Surrogate-model predictions

Crystal, Space group, Case, Theory, Remark, Result
β-Ga2O3, -, Ca on Ga's site next to interstitial Cl, ML-estimated HSE06, shallow levels aren't counted, E(0/-1) − E_VBM 3.15 eV
wurtzite GaN, -, Ca_Ga-Si_N complex, ML-HSE06, -, binding energy associated with Ca_Ga(-1) + Si_N(-1) → Ca_Ga–Si_N(-2) -0.91 eV
diamond (C), -, interstitial Cu atom and a single P atom replacing C on neighbouring sites, ML-estimated HSE06, shallow levels aren't counted, transition level for 0/-1 relative to the VBM 5.15 eV
zinc-blende CdTe, -, Fe atom at an interstitial site beside a C atom occupying a Te site, ML-predicted HSE06, shallow levels aren't counted, (+2/0) level measured from the valence band maximum 0.04 eV
4H-SiC, -, N on the C sublattice and interstitial Na side by side, ML-estimated HSE06, shallow levels aren't counted, ε(+2/0) − E_V 2.66 eV
alpha-Al2O3, R-3c, nearest-neighbor pair of a Zn_Al substitution and substitutional tin on the aluminum sublattice, ML-HSE06, -, "complex binding energy, Sn_Al(+1) + Zn_Al(-1) → Sn_Al–Zn_Al(0) 0.63 eV"
InGaZnO4, "P2/m, No. 10", "substitutional Be impurity at the In site complexed with vanadium at an interstitial site, alloy with ordered site occupancy", ML-DFT-HSE06, shallow levels aren't counted, transition level above valence band (+2/+1) 2.46 eV
monoclinic ZrO2, -, N interstitial paired with the Cl-on-O substitution at nearest-neighbour distance, ML-predicted HSE06, -, "binding energy, neutral complex from neutral partners 2.76 eV"
bixbyite Sc2O3, -, vacancy on the Sc sublattice and the P-on-Sc substitution on neighbouring sites, ML-estimated HSE06, shallow levels aren't counted, -3/-5 charge-state transition energy above the VBM 5.58 eV
cubic ZnSe, -, N on Se's site next to interstitial C, surrogate HSE06, -, pair binding energy (N_Se(-1) + C_i(+1) → N_Se–C_i(0)) 1.93 eV
"hafnon, HfSiO4", -, nearest-neighbor pair of La on the Hf site and Ge on the Hf site, ML-HSE06, shallow levels aren't counted, 0/-1 thermodynamic level below the CBM 6.44 eV
monoclinic HfO2, P21/c, nearest-neighbour configuration of La on the Hf sublattice and an extra Cr atom between lattice sites, ML-predicted HSE06, -, binding energy (positive if they attract) (La_Hf(-1) + Cr_i(-2) → La_Hf–Cr_i(-3)) -0.05 eV
beta-Si3N4, -, first-neighbour pair formed by Ti at a site normally held by Si and Te occupying one N site, ML-predicted HSE06, -, binding energy (positive if they attract) (Te_N(+1) + Ti_Si(-1) → Te_N–Ti_Si(0)) 1.38 eV
"Hf0.5Zr0.5O2 in hafnia's polar orthorhombic form, with Hf and Zr in alternate (001) planes", -, vacancy of Zr next to interstitial Na, estimated HSE06, shallow levels aren't counted, thermodynamic -1/-3 level above the valence band 1.72 eV
quartz-type GeO2, -, substitutional Sc on the Ge site next to one Li atom in place of a host Ge atom, ML-estimated HSE06, shallow levels aren't counted, transition level above valence band (+1/0) 1.29 eV
zinc-blende GaAs, F-43m, substitutional As on the Ga sublattice beside Al in place of one Ga atom, ML-HSE06, -, complex binding energy with E_F at the valence band's top -0.01 eV
diamond cubic Si, Fd-3m, Cr at an interstitial site next to a single Cr interstitial, ML-estimated HSE06, -, stabilization energy of the pair in Cr_i(0) + Cr_i(0) → Cr_i–Cr_i(0) 0.98 eV
h-BN, P63/mmc, extra Cl atom between lattice sites as a nearest neighbour of the Ag_B substitutional defect, surrogate HSE06, -, fixed-charge binding energy for Ag_B(-2) + Cl_i(+1) → Ag_B–Cl_i(-1) 3.58 eV
wurtzite ZnO, -, empty Zn lattice site as a nearest neighbour of interstitial Fe, ML-predicted HSE06, -, equilibrium binding energy at the valence band's top 2.93 eV
NiSi2, -, "Si-site Ru with an adjacent Si vacancy, fluorite-type", ML-predicted r2SCAN, -, migration barrier 1.87 eV
α-quartz SiO2, -, "complex of substitutional Sc on the Si sublattice and an extra, interstitial H atom", estimated HSE06, shallow levels aren't counted, ε(0/-2) referenced to the valence band edge 6.35 eV
Y2O3, -, "Pt interstitial in charge state +1, bixbyite", surrogate r2SCAN, -, long-range migration barrier 1.12 eV
BeO, P63mc, "W migration by the interstitial mechanism, wurtzite, charge +1", ML-estimated HSE06, -, diffusion barrier 2.02 eV
cassiterite (SnO2), -, one Ge atom in place of a host Sn atom next to the Mo_Sn substitutional defect, ML-estimated HSE06, shallow levels aren't counted, transition level above valence band (+2/+1) 2.08 eV
MgO, Fm-3m, C on O's site next to Na on Mg's site, surrogate HSE06, shallow levels aren't counted, energy of the -2/-3 transition below the conduction band bottom 1.61 eV
GaSb, F-43m, "Ga-site Ta with an adjacent Ga vacancy in the 0 charge state, zinc-blende", ML-predicted r2SCAN, -, migration enthalpy 1.85 eV
rock-salt TiN, -, P substituting Ti and migrating via a Ti vacancy, ML-r2SCAN, -, migration enthalpy 3.68 eV
cubic BAs, F-43m, Nb on B's site next to interstitial H, surrogate HSE06, -, charge-conserving binding energy for Nb_B(0) + H_i(-1) → Nb_B–H_i(-1) 0.74 eV
CaF2, Fm-3m, "interstitial La atoms in charge state +3, fluorite-type", ML-HSE06, -, migration barrier 2.2 eV
Si2N2O, Cmc21, first-neighbour pair formed by Cl at an interstitial site and a single Cu interstitial, ML-estimated HSE06, shallow levels aren't counted, transition level above valence band (+2/+1) 1.13 eV
"zircon, ZrSiO4", -, Zn-on-Zr substitution as a nearest neighbour of Li substituting for Si, estimated HSE06, -, binding energy for Li_Si(-3) + Zn_Zr(-2) → Li_Si–Zn_Zr(-5) -1.75 eV
rhombohedral YOF, -, interstitial Hf atom in charge state +4, surrogate HSE06, -, kinetic barrier to long-range diffusion 2.32 eV